Crystal  Space group  Case  Method  E_mig [eV]
Rb2ZnSnS4  I-4  Sn migration by the vacancy mechanism, charge: 1, path: the easiest  ML-HSE06 on a learned potential's paths  1.1
Y3Hf21Zr8C4  #2  V_{C} migration, path: the easiest  ML-r²SCAN on a learned potential's paths  3.2
PdRhO4  P2/m  O migration by the vacancy mechanism, path: the easiest  ML-r²SCAN on a learned potential's paths  1.7
SrZrWO6  #14  V_{O} migration, ion charge: -2, path: the easiest  ML-HSE06 on a learned potential's paths  0.9
KV4S8  P-6m2  K migration by the vacancy mechanism, charge: 1, path: the easiest  ML-HSE06 on a learned potential's paths  0.5
Ta15W  #221  diffusion of interstitial W, path: the easiest  ML-r²SCAN on a learned potential's paths  0.5
HfTaN3  #63  V_{N} migration, path: the easiest  ML-r²SCAN on a learned potential's paths  1.5
Sr3Ni2PbSe6  #123  diffusion of interstitial Sr, ion charge: 2, path: the easiest  ML-HSE06 on a learned potential's paths  0.8